Output of a DFT surrogate for real and hypothetical materials (not first-principles results):

Sr4CoRe2O12 (No. 166) by ML-r2SCAN+U shifted to the HSE06 gap → onset of direct absorption at 10 per μm 2.92 eV
BaLa3SnF15 (R-3) by ML-r2SCAN shifted to the HSE06 gap → onset of direct absorption at 10 per μm 8.85 eV
SrSbAsO6 (No. 149) by ML-r2SCAN shifted to the HSE06 gap → onset of direct absorption at 10 per μm 5.98 eV
Nd24C2O35 (No. 118) by ML-r2SCAN shifted to the HSE06 gap → onset of direct absorption at 10 per μm 4.56 eV
AgLaI6 (P-31m) by ML-r2SCAN+rVV10 shifted to the HSE06 gap → onset of direct absorption at 10 per μm 2.07 eV
SnH2Cl3F (No. 2) by ML-r2SCAN+U+rVV10 shifted to the HSE06 gap → onset of direct absorption at 10 per μm 4.99 eV
Rh2Po2BrCl (Cm) by ML-r2SCAN+rVV10 shifted to the HSE06 gap → onset of direct absorption at 10 per μm 1.90 eV
CsHo2CuSeS3 (No. 63) by ML-r2SCAN+rVV10 shifted to the HSE06 gap → onset of direct absorption at 10 per μm 3.54 eV
Cd3Se2S4 (R-3) by ML-r2SCAN shifted to the HSE06 gap → onset of direct absorption at 10 per μm 2.92 eV
Cd2C2S3Br4 (No. 14) by ML-r2SCAN+rVV10 shifted to the HSE06 gap → onset of direct absorption at 10 per μm 3.77 eV
Sc3Al5O12 (No. 4) by ML-r2SCAN shifted to the HSE06 gap → onset of direct absorption at 10 per μm 6.65 eV
CsCaVCl6 (C2) by ML-r2SCAN+U+rVV10 shifted to the HSE06 gap → onset of direct absorption at 10 per μm 5.02 eV
Cs2Rb3PuO6 (No. 12) by ML-r2SCAN shifted to the HSE06 gap + spin-orbit coupling → onset of direct absorption at 10 per μm 3.84 eV
Fr2NaMo3F12 (No. 166) by ML-r2SCAN+U shifted to the HSE06 gap → onset of direct absorption at 10 per μm 6.53 eV
SrZnAs2O7 (No. 14) by ML-r2SCAN shifted to the HSE06 gap → onset of direct absorption at 10 per μm 6.19 eV
RbBi(SO4)2 (No. 148) by ML-r2SCAN shifted to the HSE06 gap + spin-orbit coupling → onset of direct absorption at 10 per μm 4.74 eV